Estimated by a model fitted to DFT

tetragonal FeNi (001)/monoclinic niobium pentoxide (001) junction | surrogate r2SCAN+rVV10 (remark: this method failed a lab check: work of separation) | interface separation energy 2.08 J m⁻²
hexagonal vanadium diboride (10-11)/hexagonal zirconium (10-10) junction | surrogate r2SCAN+rVV10 | interface separation energy 4.28 J m⁻²
Fd-3m Bi2Ir2O7(100) on P4/mbm Hf3Ge2(100) | surrogate r2SCAN+rVV10 | interface separation energy 5.31 J m⁻²
rhombohedral indium borate (10-11)/orthorhombic zinc silicon nitride (010) junction | surrogate r2SCAN+rVV10 | interface separation energy 1.71 J m⁻²